Surrogate-model predictions

At the ML-predicted r2SCAN+rVV10 level, P42/mnm MgTa2O6(100) on P213 RuSi(100) shows a work of separation of 1.02 J/m².
At the ML-predicted r2SCAN+rVV10 level, hexagonal Pd2Si(0001) grown on tetragonal CuGaSe2(101) (remark: this method failed a lab check: work of separation) shows a work of separation of 1.32 J/m².
According to ML-predicted r2SCAN+rVV10, hexagonal Co(0001) grown on cubic K2SiF6(111) (remark: this method failed a lab check: work of separation) has a work of separation of 0.26 J/m².
At the ML-predicted r2SCAN+rVV10 level, P-3m1 Ni2In3(10-10) on Im-3m Ta(110) shows a work of separation of 3.59 J/m².
At the ML-predicted r2SCAN+rVV10 level, orthorhombic Cu2GeTe3(101) grown on zircon-type CaCrO4(100) (remark: this method failed a lab check: work of separation) shows a work of separation of 0.58 J/m².
At the ML-predicted r2SCAN+rVV10 level, rhombohedral Ni3C(11-23) grown on body-centered tetragonal In(110) shows a work of separation of 2.58 J/m².
At the ML-predicted r2SCAN+rVV10 level, a film of Al(111) on LaInO3(100) (remark: this method failed a lab check: a work of adhesion's change between two substrates) shows a work of separation of 1.62 J/m².
According to ML-predicted r2SCAN+rVV10, tetragonal Sn(100) grown on tetragonal ZrAl3(001) has a work of separation of 1.86 J/m².